# Estimates from a network trained on simulations for materials that may not exist (not first-principles results)

Task: estimate the ML-r2SCAN+rVV10 result for LiCd2GaSe4 (I-4).
Answer: me* 0.170 m_0

Task: estimate the ML-DFT (r2SCAN) result for a PtNi gate on amorphous HfO2 (remark: a learned potential made the glass; this method failed a lab check).
Answer: effective work function 4.80 eV

Task: estimate the ML-r2SCAN on a learned potential's paths result for Mg migration by the vacancy mechanism in MgZrO3 (Amm2) (charge: 2, path: the easiest).
Answer: diffusion barrier 1.72 eV

Q: What does ML-DFT (r2SCAN) give for AgTa on amorphous HfSiO4 (remark: a learned potential made the glass; this method failed a lab check)?
A: The effective work function is 4.04 eV.

Q: What does ML-DFT (r2SCAN) give for V3MnPd4 (Pmmm)?
A: The bulk modulus is 152 GPa.

Q: What does ML-r2SCAN with HSE06 band edges give for a film of TiH2 on GaN (10-10) (remark: this method failed a lab check)?
A: The electron Schottky barrier is 0.60 eV.

Task: estimate the ML-DFT (r2SCAN) result for MgIn2GaSiB (P-1).
Answer: ΔEf 0.04 eV atom⁻¹

Q: What does ML-DFT (r2SCAN) give for rubidium tantalate (RbTaO3) (Fd-3m)?
A: The bulk modulus is 154 GPa.

Task: estimate the ML-r2SCAN+rVV10 result for SrScInSeS3 (Pnma).
Answer: modulus of rigidity 30.7 GPa

Task: estimate the ML-DFT (r2SCAN) result for Na(O2)F2(101) (P-1) (from the bulk band edges).
Answer: valence band maximum below the vacuum level 6.90 eV

Q: What does ML-HSE06 + spin-orbit coupling give for the InGaAs (In fraction 0.625)/InAlAs (In fraction 0.875) heterojunction grown on InP(001) (remark: this method failed a lab check)?
A: The valence band step from In0.875Al0.125As to In0.625Ga0.375As is -0.01 eV.

Task: estimate the ML-GW (G0W0 from HSE06) result for Ga4Sb2Te7 (R-3m).
Answer: predicted energy band gap 0.50 eV

Q: What does ML-DFT (r2SCAN) give for Co4Ga3Ge (R3)?
A: The bulk modulus is 168 GPa.

Q: What does ML-DFT (r2SCAN) give for the (013) surface of Ba4PtIn (P21/m)?
A: The WF is 2.41 eV.

Task: estimate the ML-hybrid DFT (HSE06) result for Sr4V2O9 (P-3c1).
Answer: high-frequency relative permittivity 3.91

Task: estimate the ML-DFT (r2SCAN) result for La5Ag15Bi6As4(001) (I-42m).
Answer: surface formation energy 0.63 J/m^2

Q: What does ML-r2SCAN+rVV10 give for the Sb (0001)–GaTe monolayer interface?
A: The Wad (unrelaxed) is 0.21 J/m^2.

Task: estimate the ML-r2SCAN+rVV10 result for monolayer ZrSe2 on PdBi2.
Answer: Wad (unrelaxed) 0.46 J/m^2

Task: estimate the ML-DFT (r2SCAN) result for Mg2Hf3O8 (C2/m).
Answer: mh* 2.75 m_0

Task: estimate the ML-DD-RSH-CAM result for a missing P atom in BeGeP2 (I-42d) (remark: further charges may be stable).
Answer: (+/0) CTL above the VBM 0.60 eV

Task: estimate the ML-DFT (r2SCAN) result for amorphous 58Ga2O3–28Y2O3–14Al2O3 (mol%) (remark: a learned potential made the glass).
Answer: E_form -2.78 eV atom⁻¹

Task: estimate the ML-DFT (r2SCAN) result for Nb11Ga2Ge3C5(013) (Pm).
Answer: E_ads of OH (r2SCAN) -1.83 eV

Task: estimate the ML-r2SCAN with HSE06 band edges result for a film of TaAl3 on AlN (0001) (remark: this method failed a lab check).
Answer: electron Schottky barrier 2.91 eV

Task: estimate the ML-r2SCAN+rVV10 result for C13H18N4S (P-1).
Answer: modulus of rigidity 5.0 GPa

Q: What does ML-r2SCAN+rVV10 give for copper germanium telluride (Cu2GeTe3) (Cc)?
A: The ΔEf is -0.10 eV atom⁻¹.

Task: estimate the ML-r2SCAN+rVV10 result for amorphous 28.5Nb2O5–54HfO2–17.5La2O3 (mol%) (remark: a learned potential made the glass).
Answer: density 6.62 g/cm^3

Q: What does ML-DFT (r2SCAN) give for amorphous Sr42Si36Al22 oxynitride with 6% N (remark: a learned potential made the glass)?
A: The E_form is -3.05 eV atom⁻¹.

Task: estimate the ML-hybrid DFT (HSE06) result for Ba2CuFeNb2O9 (P21).
Answer: predicted energy band gap 2.25 eV

Task: estimate the ML-DFT (r2SCAN) result for ZrPd2Fe(112) (I4/mmm).
Answer: WF 4.30 eV

Q: What does ML-DFT (r2SCAN) give for ThMo6Se2S6 (P-1) (temperature: 300)?
A: The average lattice thermal conductivity κL at 300 K without isotope scattering (Boltzmann transport equation, r2SCAN) is 2.95 W/m·K.

Task: estimate the ML model of a dielectric-dependent hybrid + spin-orbit coupling result for the PbZr0.5Hf0.5O3/Sr0.5Pb0.5ZrO3 heterojunction grown on Ba0.5Pb0.5Sn0.5Ti0.5O3(001) (remark: this method failed a lab check).
Answer: valence band step from Sr0.5Pb0.5ZrO3 to PbZr0.5Hf0.5O3 -0.13 eV

Q: What does ML-hybrid DFT (HSE06) give for the (20-1) surface plane of antimony dioxide (SbO2) (C2/c) (from the bulk band edges)?
A: The valence band maximum below the vacuum level is 6.79 eV.